Output of a DFT surrogate for known or invented materials:

ML-r2SCAN run on face-centered cubic Al, Ge in dilute solid solution finished: heat of solution from its element = 0.68 eV
ML-r2SCAN run on Br1 Er1 Mo1 O4 in P-1, #2 finished: shear modulus = 25.4 GPa
ML-r2SCAN run on Cu1 Rh1 Ti4 in Cmmm, #65 finished: shear modulus = 69 GPa
ML-r2SCAN run on In1 Li3 Se8 V2 in C2/m, #12, Vac_Se[0] defect, in the selenium-rich limit finished: defect formation energy = 0.79 eV
ML-r2SCAN+rVV10 run on MgF₂ (101) grown on Rh₂S₃ (010) (remark: this method failed a lab check) finished: work of separation = 0.63 J/m²
ML-r2SCAN+rVV10 run on non-crystalline (ZrO₂)₀.₆₅₆(MgO)₀.₂₃₃(Ta₂O₅)₀.₁₁₁ (remark: a learned potential made the glass) finished: formation energy = -3.41 eV/atom
ML-r2SCAN+U run on N3 O11 Ru3 Sr3 Ti8 in P-4, #81 finished: mean linear thermal expansion at 300 K = 7.6 ppm/K
ML-r2SCAN run on BeGe3O7 in P63, (10-10) surface finished: surface energy = 1.12 J/m²
ML-r2SCAN run on Au₃Y/a-HfO₂ interface (remark: a learned potential made the glass; this method failed a lab check) finished: effective work function = 3.80 eV
ML-HSE06 run on Ca1 O2 Rb2 in I-42d, #122 finished: predicted band gap = 3.58 eV
ML-r2SCAN run on La5Hg3O in I4/mcm, (110) surface finished: work function = 2.93 eV
ML-r2SCAN and HSE06 run on Cu5 O6 Ta1 in C2/m, #12 finished: electronic permittivity = 5.41